Machine-learning estimates, not calculations

surrogate HSE06 hybrid DFT gives a complex of an interstitial H atom and a Be dopant on a Hf site in monoclinic hafnium oxide (P21/c, no. 14) a binding energy (positive if they attract) (Be_Hf(-2) + H_i(-1) → Be_Hf–H_i(-3)) of 0.02 eV.
ML-HSE06 hybrid DFT gives a complex of an interstitial Li atom and a C dopant on a P site in zincblende indium phosphide (F-43m, no. 216) a binding energy (positive if they attract) (Fermi level at the conduction band's bottom) of 0.41 eV.
ML-HSE06 hybrid DFT predicts that a complex of an Y dopant on an Al site and an Ag dopant on an Al site in wurtzite aluminum nitride (remark: shallow levels aren't counted) has a transition level above valence band (0/-1) of 1.24 eV.
ML-estimated HSE06 hybrid DFT predicts that Hf on La's site next to Re on La's site in hexagonal La2O3 (P-3m1) has a binding energy (positive if they attract) (Fermi level at mid-gap) of 0.23 eV.
ML-estimated HSE06 hybrid DFT gives a complex of a Cl dopant on a C site and a Bi dopant on a C site in 3C-silicon carbide (remark: shallow levels aren't counted) a transition level above valence band (+4/+3) of 0.88 eV.
estimated HSE06 hybrid DFT gives a complex of a B dopant on a Si site and an As dopant on a N site in disilicon dinitride oxide (Cmc21, no. 36) a binding energy (positive if they attract) (between neutral defects) of 2.39 eV.
ML-HSE06 hybrid DFT gives a complex of a Se dopant on an O site and a Na dopant on an In site in bixbyite indium oxide (remark: shallow levels aren't counted) a transition level above valence band (0/-2) of 2.3 eV.
estimated r2SCAN meta-GGA predicts that Mn migration by the interstitial mechanism in HfZrO4 (Pc) (ordered ferroelectric, charge +4) has a migration barrier of 2.39 eV.
ML-HSE06 hybrid DFT gives a complex of an interstitial Fe atom and a Si dopant on a P site in zincblende gallium phosphide a binding energy (positive if they attract) (Si_P(-1) + Fe_i(0) → Si_P–Fe_i(-1)) of 0.15 eV.
ML-estimated HSE06 hybrid DFT predicts that a complex of a Mo dopant on a Zn site and an In dopant on a Zn site in zincblende zinc selenide (F-43m, no. 216) has a binding energy (positive if they attract) (In_Zn(+1) + Mo_Zn(+1) → In_Zn–Mo_Zn(+2)) of -0.21 eV.
ML-estimated HSE06 hybrid DFT gives a complex of a Ba dopant on a Ga site and an Al dopant on a Ga site in α-gallium nitride (remark: shallow levels aren't counted) a transition level below conduction band (0/-1) of 2.15 eV.
surrogate r2SCAN meta-GGA predicts that Ni migration by the vacancy mechanism in GaSb (F-43m) (zinc-blende, on Ga's site, paired with a vacancy of Ga, charge 0) has a migration barrier of 1.48 eV.
ML-estimated HSE06 hybrid DFT predicts that a complex of a Cu dopant on a Mg site and a Be dopant on a Mg site in magnesium oxide (Fm-3m, no. 225) (remark: shallow levels aren't counted) has a transition level above valence band (+2/+1) of 0.08 eV.
ML-estimated HSE06 hybrid DFT gives Mn on Al's site next to W on Al's site in alpha-Al2O3 (R-3c) (remark: shallow levels aren't counted) a transition level above valence band (+3/+2) of 1.96 eV.
surrogate r2SCAN meta-GGA predicts that N migration by the interstitial mechanism in SiO2 (P3221) (α-quartz, charge +1) has a migration barrier of 1.47 eV.
ML-HSE06 hybrid DFT predicts that a complex of a Cl dopant on an O site and an Al dopant on a Ti site in anatase titanium dioxide (I41/amd, no. 141) has a binding energy (positive if they attract) (Al_Ti(-1) + Cl_O(+7) → Al_Ti–Cl_O(+6)) of 1.59 eV.